Estimates for ideal, clean interfaces

- HfN(100) on TiSi$_{2}$(010) [Cmcm]: ML-estimated r2SCAN+rVV10 interface separation energy 2.65 J/m^2
- Ag(110) on GaP(110): ML-estimated r2SCAN+rVV10 (remark: this method failed a lab check: work of separation) interface separation energy 1.23 J/m^2
- Rh(100) on SrMoO$_{4}$(101): ML-estimated r2SCAN+rVV10 (remark: this method failed a lab check: work of separation) interface separation energy 0.88 J/m^2
- Ta(110) on Sb$_{2}$Se$_{3}$(100): ML-estimated r2SCAN+rVV10 (remark: this method failed a lab check: work of separation) interface separation energy 2.8 J/m^2
- Cu$_{3}$Au(111) in contact with Ti-terminated 211 MAX-structured Ti$_{2}$SnC(0001): ML-estimated r2SCAN+rVV10 (remark: this method has passed no lab check, and failed one on pairs that react) work of interfacial separation per unit area 4.14 J/m^2
- Fd-3m PrPt2(110) on R-3m Cs2O(10-14): ML-estimated r2SCAN+rVV10 (remark: this method failed a lab check: work of separation) interface separation energy 1.44 J/m^2
- YB$_{2}$(11-20) on PaIr$_{3}$(111): ML-estimated r2SCAN+rVV10 interface separation energy 3.54 J/m^2
- Ibam V6Si5(011) on Cmcm YSi(010): ML-estimated r2SCAN+rVV10 interface separation energy 2.51 J/m^2
- CuMnAs(001) on LiPd(10-11): ML-estimated r2SCAN+rVV10 interface separation energy 2.78 J/m^2
- Pt$_{2}$Te$_{3}$(0001) on V(110): ML-estimated r2SCAN+rVV10 interface separation energy 2.2 J/m^2
- wurtzite CuI(10-10) on cubic CdS(111)B: ML-estimated r2SCAN+rVV10 interface separation energy 0.33 J/m^2
- Rh(110) on LuS(100): ML-estimated r2SCAN+rVV10 interface separation energy 3.56 J/m^2
- Ru$_{2}$B$_{3}$(10-10) on CdZnTe$_{2}$(100) [zincblende (110)]: ML-estimated r2SCAN+rVV10 (remark: this method failed a lab check: work of separation) interface separation energy 1.17 J/m^2
- R-3m Bi4Se3(0001) on I-42d SiO2(101): ML-estimated r2SCAN+rVV10 (remark: this method failed a lab check: work of separation) interface separation energy 1.06 J/m^2
- Fddd Ag2SeO4(001) on R-3m B6As(01-12): ML-estimated r2SCAN+rVV10 interface separation energy 3.3 J/m^2
- YNi$_{2}$(100) on MgI$_{2}$(0001): ML-estimated r2SCAN+rVV10 (remark: this method failed a lab check: work of separation) interface separation energy 0.33 J/m^2
- Al(111) in contact with X1 oxyorthosilicate-structured La$_{2}$SiO$_{5}$(100): ML-estimated r2SCAN+rVV10 (remark: this method failed a lab check: a work of adhesion's change between two substrates) work of interfacial separation per unit area 1.03 J/m^2
- LaNbO$_{4}$(010) on CdP$_{2}$(100): ML-estimated r2SCAN+rVV10 interface separation energy 0.39 J/m^2
- Im-3m W(110) on Fm-3m LiBr(110): ML-estimated r2SCAN+rVV10 (remark: this method failed a lab check: work of separation) interface separation energy 0.6 J/m^2
- Ti$_{2}$C(111) on Ti$_{2}$GaC(0001): ML-estimated r2SCAN+rVV10 interface separation energy 5.34 J/m^2
- Ni$_{3}$C(11-23) on ErMg(100): ML-estimated r2SCAN+rVV10 interface separation energy 4 J/m^2
- R-3m KYS2(10-14) on I-42d AgInSe2(110): ML-estimated r2SCAN+rVV10 interface separation energy 0.52 J/m^2
- Fm-3m MgS(100) on Fd-3m La2Hf2O7(110): ML-estimated r2SCAN+rVV10 interface separation energy 0.94 J/m^2
- R3c BiFeO3(11-20) on Pbam Bi2Al4O9(100): ML-estimated r2SCAN+rVV10 interface separation energy 0.71 J/m^2
- I4/mcm Ta2B(211) on Cmcm ZrSi2(001): ML-estimated r2SCAN+rVV10 interface separation energy 3.87 J/m^2
- Ir(111) on W-ended W2B(001) (CuAl2 structure): ML-estimated r2SCAN+rVV10 (remark: this method has passed no lab check, and failed one on pairs that react) work of interfacial separation per unit area 6.28 J/m^2
- CuS$_{2}$(100) on BaSnO$_{3}$(100): ML-estimated r2SCAN+rVV10 (remark: this method failed a lab check: work of separation) interface separation energy 0.73 J/m^2
- Ta$_{2}$Ni(110) on PtGe$_{2}$(110): ML-estimated r2SCAN+rVV10 interface separation energy 4.11 J/m^2
- CoAl(110) in contact with TiSi-terminated Mn5Si3-structured Ti$_{5}$Si$_{3}$(10−11): ML-estimated r2SCAN+rVV10 (remark: this method has passed no lab check, and failed one on pairs that react) work of interfacial separation per unit area 3.44 J/m^2
- Cd(0001) in contact with fluorite-structured PbF$_{2}$(110): ML-estimated r2SCAN+rVV10 (remark: this method failed a lab check: a work of adhesion's change between two substrates) work of interfacial separation per unit area 0.36 J/m^2
- R-3m Ca2PI(10-14) on Pnma BaCeO3(001): ML-estimated r2SCAN+rVV10 interface separation energy 0.89 J/m^2
- Y$_{2}$C(0001) on InGaSb$_{2}$(001) [zincblende (100)]: ML-estimated r2SCAN+rVV10 (remark: this method failed a lab check: work of separation) interface separation energy 2.14 J/m^2